Machine-learning estimates (not simulated directly).

RbCaF3 (100)/Ag3PO4 (100) stack by ML-r2SCAN+rVV10 with HSE06 band edges → valence-band edge of the film above that of the substrate -3.01 eV
junction between In0.4375Al0.0625Ga0.5As and In0.0625Al0.9375As0.9375Sb0.0625, pseudomorphic on In0.75Al0.25As(001) by ML-HSE06+SOC (remark: this method failed a lab check) → valence-band edge of the first layer above that of the second layer 0.26 eV
BeAu on ZnO(0001) by ML-r2SCAN with HSE06 band edges (remark: this method failed a lab check) → n-type SBH -0.74 eV
amorphous silicon scandium aluminum oxynitride (Sc/(Si+Sc+Al) = 0.37, Al/(Si+Sc+Al) = 0.07, N/(N+O) = 0.31) by ML-DFT (r2SCAN) (remark: a learned potential made the glass) → estimated Eg (with band tails) 3.19 eV
monoclinic Cd3PAt3 in Pm, monoclinic by ML-DFT (r2SCAN) → electronic contribution to the dielectric constant from r2SCAN 6.31
SmPd2Pb in Pmma, (100) surface by ML-RPBE → RPBE adsorption energy of N 0.35 eV
a-Sn0.76Ge0.14W0.1O2.1 by ML-r2SCAN+rVV10 (remark: a learned potential made the glass) → E-modulus 107 GPa
amorphous aluminum zirconium oxynitride (Zr/(Al+Zr) = 0.25, N/(N+O) = 0.2) by ML-r2SCAN+rVV10 (remark: a learned potential made the glass) → formation energy E_f -2.91 eV/atom
monoclinic Ga2Se3 in Cc, monoclinic, (11-1)-oriented surface by ML-DFT (r2SCAN) → surface energy 0.42 J/m²
rhombohedral Fe2Ru3Ge in R-3m, rhombohedral by ML-hybrid DFT (HSE06) → estimated bandgap energy 0.00 eV
Sc2FeVO6 in R3, at 300 K by ML-r2SCAN+U → lattice thermal conductivity κ_pure of isotopically pure material 8.3 W/m-K
orthorhombic SrTiN2 in Pnma, orthorhombic by ML-DFT (r2SCAN) → ε_inf 7.19
Au in Fm-3m, dilute Ge solute by ML-DFT (r2SCAN) → impurity solution energy relative to its pure element 0.65 eV
monoclinic RbCe(SO4)2·H2O in P2_1/c, monoclinic by ML-r2SCAN+U → shear modulus 19.2 GPa
Li4O(O2) in Fddd by ML-DFT (r2SCAN) → formation energy from the elements -1.69 eV/atom
rhombohedral Y2Mo3 in R-3m, rhombohedral, (10-14)-oriented surface by ML-DFT (r2SCAN) → work function φ 3.16 eV
a-La0.57Si0.31Y0.12O1.66 by ML-DFT (r2SCAN) (remark: a learned potential made the glass) → estimated Eg (with band tails) 4.34 eV
Cmcm TiSi2(010) on P4/nmm Ba2OTe(001) by ML-r2SCAN+rVV10 with HSE06 band edges (remark: this method failed a lab check) → n-type SBH 0.39 eV
Pm-3m ZrRh3(111) on I4/mmm Sr4P2O(101) by ML-r2SCAN+rVV10 with HSE06 band edges (remark: this method failed a lab check) → n-type SBH 0.39 eV
hexagonal CdS (10-10)/CdSnP2 (100) stack by ML-r2SCAN+rVV10 with HSE06 band edges → valence-band edge of the film above that of the substrate -0.88 eV
tetragonal Mn4Ni2SbSe2 in I-4m2, tetragonal by ML-DFT (r2SCAN) → electron-phonon resistivity at 300 K 75 μΩ·cm
sodium in aluminum at 500 K by ML-DFT (r2SCAN) → free energy of solute segregation to grain boundaries -0.82 eV
C30H26Co3O16 in P-1 by ML-DD-r2SCANH with spin-orbit coupling → estimated bandgap energy 4.17 eV
orthorhombic Si2N3H in Cmc2_1, orthorhombic by ML-r2SCAN+rVV10 (remark: without LO-TO splitting) → highest Γ-point phonon frequency 3297 cm⁻¹